# Surrogate-model predictions for known or invented materials (not calculations)

We ran ML-r2SCAN meta-GGA on W2Zn2SrMg3O12 (R3m, rhombohedral) and found that its mean electron mass is 1.79 electron masses.
We ran ML-r2SCAN+rVV10 on S17H14CoN2O4 (P-1) and found that its bulk modulus is 15.1 GPa.
We ran ML-r2SCAN+rVV10 on amorphous Ge60S18Se17Te5 (remark: a learned potential made the glass) and found that its density is 4.59 g/cm³.
We ran ML-r2SCAN meta-GGA on Si in dilute solid solution in bcc Nb and found that its heat of solution from its element is -1.10 eV.